Magnesium substituting for copper in CuBSe2 (#122) was studied in ML-DD-RSH-CAM (remark: further charges may be stable), where its (0/1+) CTL above the VBM equals 2.62 eV.